Calculated results with some random noise added

crystal & symmetry & system & method & remark & position of the +7/+5 level above the VBM [eV] \\
\hline
monoclinic HfO2 & P21/c & S_O-Ta_Hf pair & approximate HSE06 & the host may rearrange around S_O–Ta_Hf(+7); S_O–Ta_Hf(+7) may not be converged; S_O–Ta_Hf(+5) may not be converged; the host may rearrange around S_O–Ta_Hf(+5); a level of S_O–Ta_Hf may be missing & 0.99 \\